Throughout this document, values are a machine-learned model's estimates of what the named functional would produce, not calculations or measurements. Some random noise has been added.

For the bulk-to-interface segregation energy for substitutional As at the Si(001) face beneath a layer of Zr5Ge3 (Mn5Si3 type) (remark: an idealized interface), the surrogate r²SCAN value is -1.0 eV.
Based on surrogate r²SCAN, the segregation energy (minimum dopant energy over interface sites minus its energy within the semiconductor) for Mg substituting for Si at the Si(110) face beneath a layer of HfW2 (remark: an idealized interface) is estimated at -3.2 eV.
Our surrogate HSE estimate of the binding energy (positive if they attract) (between neutral defects) for platinum at an interstitial site paired with silicon-site antimony in zinc-blende GeSi (No. 216, chemically ordered alloy) is 0.5 eV.
With surrogate r²SCAN, the relaxed film-substrate work of separation for the Co(0001)/rhombohedral oxyfluoride-type YOF(0001) stack with 8.1 Cr atoms per square nanometre between the layers (remark: not checked against measurements) is about 1.2 J/m2.
For reference, the surrogate r²SCAN segregation energy (dopant energy at the best interface site minus that inside the semiconductor) for Se at a site normally held by Si sitting between the NiSi film and the SiGe(001) surface (remark: an idealized interface) is about -2.2 eV.
This section concerns Mg occupying one Si site at the Rh2Ge (Co2Si type)/SiGe(001) interface (remark: an idealized interface), whose dopant segregation energy (positive if the dopant prefers the semiconductor interior to every interface site) in surrogate r²SCAN is -2.4 eV.
For reference, the surrogate HSE pair binding energy for neutral pair from neutral constituents (positive means attraction) for Ni on Al's site next to interstitial F in rhombohedral LaAlO3 (R-3c) is 1.1 eV.
In the surrogate r²SCAN description of the PtGe2/Ge(001) interface with a substitutional P atom (remark: an idealized interface), the segregation energy (minimum dopant energy over interface sites minus its energy within the semiconductor) is about -1.18 eV.
Applied to the Pd(111)/tugarinovite-type MoO2(-101) boundary decorated with 12.3 atoms of Cl per square nanometre (remark: not checked against measurements), surrogate r²SCAN gives the separation energy per unit area (after relaxation, impurity kept on the side that minimizes the energy) as 0.88 J/m2.
For the Co interstitial next to a Ti-on-Si substitution in 3C-carborundum, we find the surrogate HSE binding energy (positive if they attract) (between neutral defects) to be 1.2 eV.
With exchange and correlation described by surrogate HSE, the E_bind (positive = bound) for neutral defects for S in an interstitial position neighboring Ta in an interstitial position in α-tin(II) oxide (P4/nmm) is 0.5 eV.
The segregation energy (minimum dopant energy over interface sites minus its energy within the semiconductor) for NbGe2 (CrSi2 type) on Si(110) with the Sb_Si substitutional defect at the interface (remark: an idealized interface), according to surrogate r²SCAN, is -0.93 eV.
For reference, the surrogate HSE binding energy (positive if they attract) (between neutral defects) for the chlorine-silicon pair (Cl<sub>Ge</sub>–Si<sub>Ge</sub>) in diamond-cubic germanium is about 0.23 eV.
Method: surrogate r²SCAN; property: interfacial segregation energy (energy at the preferred interface site, taking the semiconductor interior as zero); structure: B at an interstitial site at the IrO2 (rutile type)/Si(111) interface (remark: an idealized interface); value: -2.5 eV.
Question: For Si on the O site complexed with a missing O atom in rutile stannic oxide, what is the pairing energy (positive means attraction) for neutral pair from neutral constituents in surrogate HSE? Answer: 1.54 eV.
